ML estimates:

La2SnO2S3 (space group Pnma) was studied in ML-r²SCAN, where its electron band mass equals 0.8 m₀.